# Neural-network predictions (not first-principles results)

| crystal | symmetry | functional | estimated VBM–CBM gap [eV] |
|---|---|---|---|
| GaTa₄N₄ | I4/m, no. 87 | ML-PBEsol | 0.00 |